Estimated by a model fitted to DFT

| formula | space group | system | functional | remark | result |
|---|---|---|---|---|---|
| bixbyite In2O3 | - | first-neighbour pair formed by the Be interstitial and a single Zr atom replacing In | ML-predicted HSE06 | - | binding energy at E_F = mid-gap -0.73 eV |
| α-Al2O3 | R-3c | first-neighbour pair formed by substitutional Sn on the Al site and Ca occupying one Al site | surrogate HSE06 | - | charge-conserving binding energy for Ca_Al(+1) + Sn_Al(+1) → Ca_Al–Sn_Al(+2) -0.04 eV |
| fluorite CaF2 | - | Hf_Ca-Y_Ca complex | ML-HSE06 | - | binding energy (attraction positive) for Hf_Ca(-1) + Y_Ca(-1) → Hf_Ca–Y_Ca(-2) 0.23 eV |
| monoclinic Ga2O3 | - | nearest-neighbour configuration of Y occupying one Ga site and one Sn atom in place of a host Ga atom | ML-predicted HSE06 | - | energy gain upon Sn_Ga(+1) + Y_Ga(0) → Sn_Ga–Y_Ga(+1) -0.03 eV |
| alpha-Ge | - | S substituting for Ge directly beside P at a site normally held by Ge | estimated HSE06 | - | complex binding energy with E_F at the valence band's top 0.17 eV |
| monoclinic HfO2 | - | Ba on Hf's site next to interstitial N | ML-HSE06 | - | defect-pair binding energy for Ba_Hf(-2) + N_i(-1) → Ba_Hf–N_i(-3) 0.1 eV |
| rutile GeO2 | - | Si on Ge's site next to interstitial Li | ML-estimated HSE06 | - | binding energy (positive if they attract) (Fermi level at the conduction band's bottom) 0.08 eV |
| SiGe, ordered as zinc blende (the real alloy is random) | - | Be on Si's site next to interstitial H | ML-predicted HSE06 | - | binding energy when E_F lies at the valence band's top 1.24 eV |
| Cu2O | - | +2 state of interstitial Mn, cuprite | estimated r2SCAN | - | long-range migration barrier 0.25 eV |
| Si3N4 | P63/m | interstitially diffusing Ti, q = +3, β-phase | estimated HSE06 | - | migration barrier 0.77 eV |
| C | Fd-3m | first-neighbour pair formed by one Se atom in place of a host C atom and interstitial H | ML-HSE06 | - | energy gain upon Se_C(+1) + H_i(0) → Se_C–H_i(+1) 2.69 eV |
| cubic GaAs | - | complex of selenium in place of one arsenic atom and a beryllium atom at an interstitial site | surrogate HSE06 | shallow levels aren't counted | (+3/+1) level measured from the valence band maximum 0.46 eV |